Machine-learning estimates, not calculations

Within ML-estimated r2SCAN+rVV10, V(110) on a Ti-terminated Ti2SC(0001) substrate (remark: this method has passed no lab check, and failed one on pairs that react) is found to have a separation work of 4.57 J m⁻².
the LiTl(110) (Pm-3m)/GeO2(110) (P42/mnm) interface was studied in ML-estimated r2SCAN+rVV10 (remark: this method failed a lab check: work of separation), where its ideal work of separation (W_sep) equals 1.59 J m⁻².
the PmPo(100) (Fm-3m)/ScB2(0001) (P6/mmm) interface was studied in ML-estimated r2SCAN+rVV10, where its ideal work of separation (W_sep) equals 2.17 J m⁻².
Im-3m Ta(100) on Pm-3n Mo3Ga(100) was studied in ML-estimated r2SCAN+rVV10, where its ideal work of separation (W_sep) equals 4.88 J m⁻².
the Pd3Sn(111) (Pm-3m)/BaNbO3(100) (Pm-3m) interface was studied in ML-estimated r2SCAN+rVV10, where its ideal work of separation (W_sep) equals 1.58 J m⁻².
Within ML-estimated r2SCAN+rVV10, the TaB(111) (Cmcm)/ZnS(10-10) (P63mc) [4H polytype] interface (remark: this method failed a lab check: work of separation) is found to have an ideal work of separation (W_sep) of 1.5 J m⁻².
Within ML-estimated r2SCAN+rVV10, the Mo(110) (Im-3m)/HfSi(110) (Pnma) interface is found to have an ideal work of separation (W_sep) of 4.02 J m⁻².
the SmSF(001) (P4/nmm)/AlGaAs2(100) (P-4m2) [zincblende (110)] interface was studied in ML-estimated r2SCAN+rVV10, where its ideal work of separation (W_sep) equals 0.8 J m⁻².
the K(110) (Im-3m)/ZnS(100) (F-43m) interface was studied in ML-estimated r2SCAN+rVV10 (remark: this method failed a lab check: work of separation), where its ideal work of separation (W_sep) equals 0.88 J m⁻².
Within ML-estimated r2SCAN+rVV10, the NiAl(110) (Pm-3m)/Rb2O(110) (Fm-3m) interface (remark: this method failed a lab check: work of separation) is found to have an ideal work of separation (W_sep) of 1.45 J m⁻².
Within ML-estimated r2SCAN+rVV10, the Co2B(110) (I4/mcm)/Cu(100) (Fm-3m) interface is found to have an ideal work of separation (W_sep) of 3.61 J m⁻².
Pb(111) on a Cu2O(111) substrate was studied in ML-estimated r2SCAN+rVV10 (remark: this method failed a lab check: a work of adhesion's change between two substrates), where its separation work equals 1.2 J m⁻².